ML-r2SCAN+U gives Y2ScMoO6 (P21/c) an estimated band gap with SOC of 3.1 eV.

ML-HSE06 gives BeSiP₂ (Pna2₁) an estimated band gap with SOC of 2.0 eV.

ML-r²SCAN predicts that Rh2SnGe (Pmmn) has an estimated band gap with SOC of 0.0 eV.

ML-r2SCAN+U gives NiNb2Se2O10 (P-1) an estimated band gap with SOC of 3.1 eV.

ML-r²SCAN predicts that TiNbMo₄ (C2/m) has an estimated band gap with SOC of 0.0 eV.

ML-r2SCAN+rVV10 gives Ca6Sc2GeBi13 (P-1) an estimated band gap with SOC of 0.0 eV.

ML-r²SCAN gives La₃Rh₄Sn₁₃ (Pm3̄n) an estimated band gap with SOC of 0.0 eV.

ML-HSE06 predicts that SrCdSiSe₄ (Ama2) has an estimated band gap with SOC of 2.9 eV.

ML-r²SCAN predicts that Sc₂HfAl₃ (P4/mmm) has an estimated band gap with SOC of 0.0 eV.

ML-r2SCAN+rVV10 predicts that Zr₅P₂Te₄ (R3̄m) has an estimated band gap with SOC of 0.0 eV.

ML-r2SCAN+rVV10 gives Tl3RhF6 (Fm-3m) an estimated band gap with SOC of 2.0 eV.

ML-r²SCAN gives Ca3Pd2Au3 (P-62m) an estimated band gap with SOC of 0.0 eV.

ML-HSE06 gives GaW₃S₆ (Imm2) an estimated band gap with SOC of 1.0 eV.

ML-r²SCAN gives Ca₂MgPt₂ (Immm) an estimated band gap with SOC of 0.0 eV.

ML-r²SCAN predicts that Au₅Pt₆Bi (Immm) has an estimated band gap with SOC of 0.0 eV.

ML-r²SCAN predicts that SrCo₉Sn₂ (R3̄m) has an estimated band gap with SOC of 0.0 eV.

ML-r²SCAN gives PtGaGe (F4̄3m) an estimated band gap with SOC of 0.0 eV.

ML-PBE0 gives Cs₄TlPb₂HgF₁₂ (P1̄) an estimated band gap with SOC of 3.0 eV.

ML-r2SCAN+rVV10 gives MgSb₂Se₄ (C2/m) an estimated band gap with SOC of 1.0 eV.

ML-r2SCANh gives Ag2ZnSiTeSe3 (Cm) an estimated band gap with SOC of 1.2 eV.

ML-r²SCAN predicts that Ba₂Tc₂N₇ (Fd3̄m) has an estimated band gap with SOC of 0.0 eV.

ML-HSE06 gives Sr₄SiTeI₂ (P6₃/mmc) an estimated band gap with SOC of 1.0 eV.

ML-HSE06 predicts that Cs₂CeAl₂As₄ (C2/m) has an estimated band gap with SOC of 1.0 eV.

ML-r2SCAN+rVV10 gives ScSnS₃ (R3) an estimated band gap with SOC of 0.4 eV.

ML-r2SCANh gives Rb₃LuV₂O₈ (P3̄m1) an estimated band gap with SOC of 4.7 eV.

ML-r²SCAN gives HfTi₆V₄ (R3̄m) an estimated band gap with SOC of 0.0 eV.

ML-HSE06 predicts that C14H11ClF3N (P-1) has an estimated band gap with SOC of 4.1 eV.

ML-r²SCAN predicts that Fe₈Co₃Au (P4/mmm) has an estimated band gap with SOC of 0.0 eV.

ML-HSE06 gives AgCrTiSe4 (Immm) an estimated band gap with SOC of 0.4 eV.

ML-HSE06 predicts that Cs3Tl(SO4)2 (P-3m1) has an estimated band gap with SOC of 5.2 eV.

ML-HSE06 gives TlCeCl₃ (I4/mmm) an estimated band gap with SOC of 2.9 eV.

ML-HSE06 gives KInS2 (I4/mcm) an estimated band gap with SOC of 3.2 eV.